Estimated by a model fitted to DFT

Crystal, Symmetry, System, Method, Remark, Result
monoclinic HfO2, -, F_i-N_i pair, surrogate HSE06, shallow levels aren't counted, E(-2/-4) − E_VBM 3.9 eV
4H-SiC, P63mc, indium atom occupying a silicon site next to oxygen on the silicon site, surrogate HSE06, -, "complex binding energy, In_Si(-1) + O_Si(+2) → In_Si–O_Si(+1) 1.44 eV"